Estimates, from a fitted model

# ML-estimated static dielectric constant ε_s; ML-estimated band gap energy [eV]; ML-estimated average volume per atom [Å³/atom]; ML-estimated formation energy [eV/atom]; ML-estimated bulk modulus [gigapascals]
Sr2FeGe2O7 is 10 2.9 14.98 -2.44 89
CoTeTiO6 is 17 2.2 11.00 -1.93 162
Ca3WSe6 is 14 1.4 26.7 -1.39 40.2
Sr2MnHf2O7 is 20 3.7 13.49 -3.40 147
La0.17Ca0.83ZnO3 is 14 3.7 12.45 -2.14 111
Ba3MgSb2Cu3O12 is 14 2.2 13.23 -2.11 103
AlSbSe2 is 17 1.1 25.8 -0.67 42.7
DyCrS3 is 20 1.2 18.26 -1.61 102